## GaN covered by Sc₀.₈Be₀.₂O₀.₈₅N₀.₃₇
ML-r2SCAN with hybrid band edges results
remark: a learned potential made the glass; this method failed a lab check
electron barrier height: 1.18 eV

## amorphous Al0.9P0.1O1.6 on 4H-SiC
ML-r2SCAN with hybrid band edges results
remark: a learned potential made the glass; this method failed a lab check
electron barrier height: 1.34 eV

## amorphous Sn0.8Lu0.2O1.9 on GaN
ML-r2SCAN with hybrid band edges results
remark: a learned potential made the glass; this method failed a lab check
electron barrier height: -0.90 eV

## single-layer WSe₂ covered by Al₀.₅Zr₀.₅O₁.₅N₀.₁₇
ML-r2SCAN with hybrid band edges results
remark: a learned potential made the glass; this method failed a lab check
electron barrier height: 1.18 eV

## amorphous Mg0.8Hf0.2O1.2 on 4H-SiC
ML-r2SCAN with hybrid band edges results
remark: a learned potential made the glass; this method failed a lab check
electron barrier height: 0.18 eV

## InSb covered by HoN₀.₁₄O₁.₂₉
ML-r2SCAN with hybrid band edges results
remark: a learned potential made the glass; this method failed a lab check; 4f levels left out
electron barrier height: 2.76 eV

## amorphous Zr3N4 on GaN
ML-r2SCAN with hybrid band edges results
remark: a learned potential made the glass; this method failed a lab check
electron barrier height: -0.01 eV

## InAs covered by MgSiO₃
ML-r2SCAN with hybrid band edges results
remark: a learned potential made the glass; this method failed a lab check
electron barrier height: 4.20 eV

## GaN covered by Ca₀.₉Ga₀.₁O₁.₀₅
ML-r2SCAN with hybrid band edges results
remark: a learned potential made the glass; this method failed a lab check
electron barrier height: 1.03 eV

## amorphous Ta2Si2O9 on GaN
ML-r2SCAN with hybrid band edges results
remark: a learned potential made the glass; this method failed a lab check
electron barrier height: 1.94 eV

## 4H-SiC covered by La₀.₈Ga₀.₂O₁.₅
ML-r2SCAN with hybrid band edges results
remark: a learned potential made the glass; this method failed a lab check
electron barrier height: 0.21 eV

## amorphous Tb0.9Ta0.1O1.37N0.15 on monolayer WS2
ML-r2SCAN with hybrid band edges results
remark: a learned potential made the glass; this method failed a lab check; 4f levels left out
electron barrier height: 2.88 eV